Rough figures, taken from calculations and perturbed at random

compound	space group	system	functional	remark	0/-2 thermodynamic level (from VBM) [eV]
alpha-quartz SiO2	P3221	B on the Si sublattice as a nearest neighbour of the F_O substitutional defect	approximate HSE06	B_Si–F_O(-2) has rearranged away from the named sites	7.36